Estimated by a model fitted to DFT

{"compound": "tetragonal ZnF2(110)/cubic RbCl(110)", "method": "surrogate r2SCAN+rVV10", "work of separation (WoS) [J m-2]": 0.6}
{"compound": "hexagonal ScTe(10-13)/fcc Rh(110)", "method": "surrogate r2SCAN+rVV10", "work of separation (WoS) [J m-2]": 3.8}
{"compound": "cubic SrHg(111)/orthorhombic Pd2B(010)", "method": "surrogate r2SCAN+rVV10", "work of separation (WoS) [J m-2]": 2.3}
{"compound": "tetragonal CoPt(001)/kesterite Cu2ZnGeTe4(001)", "method": "surrogate r2SCAN+rVV10", "remark": "this method failed a lab check: work of separation", "work of separation (WoS) [J m-2]": 2.9}
{"compound": "tetragonal TiAl(110)/cubic RbCl(100)", "method": "surrogate r2SCAN+rVV10", "remark": "this method failed a lab check: work of separation", "work of separation (WoS) [J m-2]": 0.3}
{"compound": "tetragonal TaP(103)/orthorhombic SrZnO2(100)", "method": "surrogate r2SCAN+rVV10", "remark": "this method failed a lab check: work of separation", "work of separation (WoS) [J m-2]": 1.1}
{"compound": "orthorhombic Pd2B(010)/fluorite-type NiSi2(110)", "method": "surrogate r2SCAN+rVV10", "work of separation (WoS) [J m-2]": 2.3}
{"compound": "zinc-blende ZnTe(100)/tetragonal PrSF(001)", "method": "surrogate r2SCAN+rVV10", "work of separation (WoS) [J m-2]": 0.4}
{"compound": "NiAs-type RhTe(10-10)/monoclinic LaTaO4(001)", "method": "surrogate r2SCAN+rVV10", "remark": "this method failed a lab check: work of separation", "work of separation (WoS) [J m-2]": 0.4}
{"compound": "Fm-3m NaCl(110) on Fd-3m Mg2GeO4(110)", "method": "surrogate r2SCAN+rVV10", "work of separation (WoS) [J m-2]": 0.9}
{"compound": "Y(0001)/rock salt-type LiCl(110) interface", "method": "surrogate r2SCAN+rVV10", "remark": "this method failed a lab check: a work of adhesion's change between two substrates", "interfacial cleavage energy [J m-2]": 0.7}
{"compound": "Pt3Sn(111)/ruthenium diboride-type OsB2(210) interface", "method": "surrogate r2SCAN+rVV10", "remark": "this method has passed no lab check, and failed one on pairs that react", "interfacial cleavage energy [J m-2]": 3.1}